Approximate values: calculated results with some random noise added.

The approximate r2SCAN+rVV10 with HSE06 band edges value of the barrier height for holes going from GeH to BiOCl for a vertical BiOCl/GeH heterostructure of monolayers (remark: this method failed a lab check: barrier for holes) is about 2.88 eV.
Note on a vertical MgBr2/HfNBr heterostructure of monolayers (remark: this method failed a lab check: barrier for holes): barrier height for holes going from HfNBr to MgBr2 with approximate r2SCAN+rVV10 with HSE06 band edges is 1.1 eV.
This section concerns a vertical BiOCl/SrFI heterostructure of monolayers (remark: this method failed a lab check: barrier for holes), whose barrier height for holes going from SrFI to BiOCl in approximate r2SCAN+rVV10 with HSE06 band edges is 0.60 eV.
Method: approximate r2SCAN+rVV10 with HSE06 band edges; property: barrier height for holes going from MoTeSe to Mo0.5W0.5S2; structure: a vertical Mo0.5W0.5S2/MoTeSe heterostructure of monolayers (remark: this method failed a lab check: barrier for holes); value: about 0.4 eV.
With approximate r2SCAN+rVV10 with HSE06 band edges, the barrier height for holes going from GeSe to Mo0.5W0.5S2 for a vertical Mo0.5W0.5S2/GeSe heterostructure of monolayers (remark: this method failed a lab check: barrier for holes) is 1.03 eV.
Based on approximate r2SCAN+rVV10 with HSE06 band edges, the barrier height for holes going from ZrSeS to WTeSe for a vertical WTeSe/ZrSeS heterostructure of monolayers (remark: this method failed a lab check: barrier for holes) is estimated at -1.16 eV.
The predicted barrier height for holes going from phosphorene to GeSe for a vertical GeSe/phosphorene heterostructure of monolayers (remark: this method failed a lab check: barrier for holes), using approximate r2SCAN+rVV10 with HSE06 band edges, is 0.1 eV.
With exchange and correlation described by approximate r2SCAN+rVV10 with HSE06 band edges, the barrier height for holes going from PbFI to MoSe2 for a vertical MoSe2/PbFI heterostructure of monolayers (remark: this method failed a lab check: barrier for holes) is -1.71 eV.
Applied to In2Se3-oct on GeSe (remark: unreliable, as it has next to no gap; this method failed a lab check: barrier for holes), approximate r2SCAN+rVV10 with HSE06 band edges gives the barrier height for holes going from GeSe to In2Se3-oct as 1.48 eV.
